ML-DFT-r2SCAN gives LaNi4Ga (P-6m2, #187) a heat of formation of -0.39 eV atom⁻¹. ML-r2SCAN+rVV10 predicts that the interface between Rh(001) and RuB2(210) (ruthenium diboride type) (remark: this method failed a lab check) has an ideal work of separation (W_sep) of 4.48 J/m2. ML-DFT-r2SCAN gives BaTi4N4 (P-42m, #111) a predicted energy gap of 0.00 eV. ML-r2SCAN and r2SCAN+rVV10 gives ZnAs2 (I4122) an ε_∞ of 14.0.